Learned estimates of DFT results (not calculations).

ML-r²SCAN+rVV10 run on Fm-3m ZrO2(110) on Pm-3m BaSnO3(110), fit 2 (remark: this method failed a lab check) finished: work of interfacial separation = 1.9 J m⁻²
ML-r²SCAN+rVV10 run on Fm3̄m BaF₂(110) grown on P6₃/mmc Ti(101̄0) (remark: this method failed a lab check) finished: work of interfacial separation = 1.4 J m⁻²